Estimates for ideal, clean interfaces

ML-predicted r2SCAN+rVV10 run on Pb(001) in contact with PbWO4(101) (scheelite structure) (remark: this method failed a lab check: a work of adhesion's change between two substrates) finished: reversible work per unit area to separate the interface into two free surfaces = 0.4 J/m2
ML-predicted r2SCAN+rVV10 run on KO(111) [Cmce] grown on Sr2Si(010) [Pnma] finished: work per unit area to separate the interface into two free surfaces = 0.64 J/m2
ML-predicted r2SCAN+rVV10 run on LuPd(100) [Pm-3m] grown on Hf(10-10) [P6_3/mmc] finished: work per unit area to separate the interface into two free surfaces = 3.65 J/m2
ML-predicted r2SCAN+rVV10 run on NbPd3(001) [I4/mmm] grown on Tc(0001) [P6_3/mmc] finished: work per unit area to separate the interface into two free surfaces = 5.1 J/m2